Machine-learning estimates, not calculations

wurtzite GaN, hydrogen interstitial defect paired with a vanadium interstitial defect by ML-HSE => binding energy (energy released on pairing) for (H_i-vanadium_i) (q = +4) formed from H_i (q = +1) + vanadium_i (q = +3) -1.05 eV
zinc-blende GaAs (F-43m), S on As's site next to interstitial vanadium (V, which isn't a vacancy) by surrogate HSE06 => binding energy (positive if they attract) (S_As(+1) + vanadium_i(0) + e⁻ → S_As–vanadium_i(0)) 0.45 eV